Surrogate-model predictions for materials that may not exist (not simulated directly):

[ML-r2SCAN+rVV10] Mg4ZnS5 [P3m1], calculated at 300 K: isotope-pure lattice thermal conductivity (LTC) = 17 W/(m K)